Estimates for ideal, clean interfaces

Task: estimate the ML-estimated r2SCAN+rVV10 result for HoHg(100) [Pm-3m] covered by zirconium digermanide (001) [Cmcm].
Answer: work of separation 2.61 J m⁻²

Task: estimate the ML-estimated r2SCAN+rVV10 result for zirconia(111) [Fm-3m] covered by strontium sulfide (100) [Fm-3m].
Answer: work of separation 0.61 J m⁻²

Task: estimate the ML-estimated r2SCAN+rVV10 result for barium zinc fluoride (010) [Cmc21] covered by dimolybdenum carbide (101) [Pbcn] (remark: this method failed a lab check: work of separation).
Answer: work of separation 0.81 J m⁻²

Q: What does ML-estimated r2SCAN+rVV10 give for CuBSe2(110) [I-42d] covered by palladium monotelluride (0001) [P63/mmc] (remark: this method failed a lab check: work of separation)?
A: The work of separation is 0.93 J m⁻².

Task: estimate the ML-estimated r2SCAN+rVV10 result for Ca3SnO(110) [Pm-3m] covered by YGe3(010) [Cmcm] (remark: this method failed a lab check: work of separation).
Answer: work of separation 1.32 J m⁻²

Q: What does ML-estimated r2SCAN+rVV10 give for Ni(111) on TaC(110) (rock salt structure) (remark: this method has passed no lab check, and failed one on pairs that react)?
A: The work of separation is 4.65 J m⁻².

Q: What does ML-estimated r2SCAN+rVV10 give for lanthanum scandate (001) [Pnma] covered by indium(101) [I4/mmm] (remark: this method failed a lab check: work of separation)?
A: The work of separation is 0.8 J m⁻².

Q: What does ML-estimated r2SCAN+rVV10 give for Pmmn Cu3Al(100) on I41/a SrAu2O4(110) (remark: this method failed a lab check: work of separation)?
A: The work of separation is 3.57 J m⁻².

Q: What does ML-estimated r2SCAN+rVV10 give for Fd-3m HfW2(111) on Im-3m Fe(111)?
A: The work of separation is 4.68 J m⁻².

Task: estimate the ML-estimated r2SCAN+rVV10 result for Fm-3m Cu(110) on Pnma Sr2Ge(100) (remark: this method failed a lab check: work of separation).
Answer: work of separation 1.72 J m⁻²

Task: estimate the ML-estimated r2SCAN+rVV10 result for boron suboxide (01-12) [R-3m] covered by titanium aluminide (101) [P4/mmm] (remark: this method failed a lab check: work of separation).
Answer: work of separation 3.81 J m⁻²

Q: What does ML-estimated r2SCAN+rVV10 give for nickel ditelluride (0001) [P-3m1] covered by nickel arsenide (10-11) [P63/mmc]?
A: The work of separation is 1.28 J m⁻².